InxGa1−xAs (x = 0.4375)/InxGa1−xAs (x = 0.0625) heterojunction, coherently strained to (110)-oriented AlP
functional: ML-HSE06+SOC
remark: this method failed a lab check
conduction band offset (In0.0625Ga0.9375As relative to In0.4375Ga0.5625As): 0.37 eV

monoclinic GaAl2P3 (space group Cc)
functional: ML-HSE
electronic part of the relative permittivity (ε_el): 7.81

monoclinic RbCo6O12 (space group C2/m)
functional: ML-r²SCAN
shear modulus: 34.6 GPa

CaWO4 (space group P2/c)
functional: ML-r²SCAN
clamped-ion permittivity ε_∞ computed with the r2SCAN functional: 3.93

ZnO (space group F-43m), N on O's site
functional: ML-HSE
remark: further charges may be stable
(0/-1) charge transition level above the VBM: 1.52 eV

trigonal TmZnAlGe2 (10-11) surface (space group P3m1)
functional: ML-r²SCAN
electron work function: 3.89 eV

monolayer α-In2Se3 (octahedral In down) on Zn(0001)
functional: ML-r2SCAN+rVV10 with HSE06 band edges
remark: this method failed a lab check
Φ_Bn: -0.52 eV

cubic Tl3SiAs2P11 (space group Fm-3m)
functional: ML-r2SCAN+rVV10
electron effective mass: 0.46 m₀